Surrogate-model predictions:

formula & symmetry & functional & bulk modulus B0 [GPa] \\
\hline
cubic AuRh₄Dy & F4̄3m, cubic & ML-DFT (r2SCAN) & 192 \\
orthorhombic AuAg₂K₂ & Immm, orthorhombic & ML-r²SCAN+rVV10 & 33.1 \\